Source of all values: a machine-learned model estimating the named method's output, not calculations or measurements. Some random noise has been added.

[ML-estimated r²SCAN] The segregation energy (final minus initial energy as the dopant leaves the semiconductor interior for the best interface site) for an interface between Ni2Ga3 and Si(110) containing the S interstitial (remark: an idealized interface) is -2.2 eV.
Evaluating the bulk-to-interface transfer energy (dopant energy at the best interface site minus that in the semiconductor) for Rh2Sb on Si(001) with interstitial Ni at the interface (remark: an idealized interface) with ML-estimated r²SCAN gives -1.4 eV.
For the capture energy (drop in energy on adding one neutral interstitial to the neutral cluster) of the complex formed when the B_i defect joins a vacancy with two Se on neighbouring lattice sites in α-Ge, ML-estimated HSE yields about 4.3 eV.
For the Al-on-Si substitution where Au (fcc) meets Si(110) (remark: an idealized interface), we find the ML-estimated r²SCAN segregation energy (negative when the best interface site is more stable than a site inside the semiconductor) to be -1.33 eV.
The table lists the ML-estimated r2SCAN+rVV10 relaxed separation work (lower of the values for leaving the impurity on the film or on the substrate) for an interface holding 5.2 atoms of N per square nanometre between Ag(111) and MoB(112) (α-MoB type) (remark: this method has passed no lab check, and failed one on pairs that react) as about 1.3 J/m^2.
For S on a host lattice site at the junction of NiGa (CsCl type) and SiGe(001) (remark: an idealized interface), the solute segregation energy (energy with the dopant at its preferred interface site less that with it in the semiconductor) at the ML-estimated r²SCAN level of theory is about -1.45 eV.
With ML-estimated r²SCAN, the segregation energy (dopant energy at the best interface site minus that inside the semiconductor) for the Cl interstitial at the interface that Ge(110) forms with ZrGe (remark: an idealized interface) is -2.92 eV.
As for a single Sn atom replacing Ge at the interface between WGe2 and Ge(111) (remark: an idealized interface), the bulk-to-interface segregation energy with ML-estimated r²SCAN comes out at about -0.3 eV.
With ML-estimated r²SCAN, the segregation energy (negative when the best interface site is more stable than a site inside the semiconductor) for the C_Si substitutional defect at the interface between Hf0.7Al0.3O1.59N0.18 and SiGe(001) (remark: an idealized interface; a learned potential made the glass) is about -0.70 eV.
If ML-estimated HSE is used for the N–Li complex (N_O–Li_i) in cuprous oxide (Cu2O) (Pn-3m, cubic), the resulting association energy for neutral pair from neutral constituents (isolated defects minus complex) is 1.5 eV.
The predicted pair binding energy for neutral defects (> 0 is attractive) for Bi_Sn–N_O in rutile SnO2 (P42/mnm), using ML-estimated HSE, is 2.20 eV.
Within the ML-estimated r²SCAN approximation, the relaxed work of separation for the In(101)/TiSi2(010) (C54 structure) boundary decorated with O at 0.44 monolayer coverage (remark: not checked against measurements) takes the value 0.90 J/m^2.
As for an As–Zr defect pair (As_{O}–Zr_{i}) in θ-Al2O3 (C2/m, no. 12), the binding energy of the complex (energy cost of separating the pair) for neutral defects with ML-estimated HSE comes out at 5.4 eV.
With exchange and correlation described by ML-estimated HSE, the pair binding energy for neutral pair from neutral constituents (energy released on pairing) for a Si substitutional on O paired with interstitial S (Si<sub>O</sub>–S<sub>i</sub>) in anatase titanium dioxide is about 2.18 eV.
[ML-estimated r²SCAN] The relaxed separation work (lower of the values for leaving the impurity on the film or on the substrate) for Sb(0001) on ZrO2-ended BaZrO3(001) (cubic perovskite type) with 4.9e14 Cr atoms per square centimetre trapped beneath the film (remark: not checked against measurements) is about 0.7 J/m^2.
For NiAl(110) deposited over B impurities at 6.6e14 cm⁻² on TiO2-ended SrTiO3(001) (cubic perovskite type) (remark: not checked against measurements), the relaxed separation energy per unit area expected from ML-estimated r²SCAN is 1.72 J/m^2.
The ML-estimated HSE value of the binding energy (positive if they attract) (between neutral defects) for a pair made of O-site As and O-site Se in bixbyite In2O3 (Ia-3) is -0.21 eV.
Here the pairing energy for neutral defects (positive if bound) for a complex of interstitial silver and interstitial boron in diamond cubic Si (Fd$\bar{3}$m) is given by ML-estimated HSE as 1.0 eV.
